Values estimated by a neural network for known or invented materials

We ran ML-DFT-r2SCAN on Ta2Sn4Ti2O13 (P1) and found that its bulk modulus B0 is 83 GPa.

When Eu migration by the vacancy mechanism in Eu4Zr3TiSb4O24 (P312) (charge: 3, path: the easiest) is calculated with ML-r²SCAN+rVV10 on a learned potential's paths, the migration energy is 2.7 eV.